Estimates for ideal, clean interfaces

estimated r²SCAN+rVV10 predicts that a La(001) coating on Mg-terminated aluminium diboride-structured MgB$_{2}$(0001) (remark: this method has passed no lab check, and failed one on pairs that react) has a work of separation W$_{sep}$ of 1.6 J/m².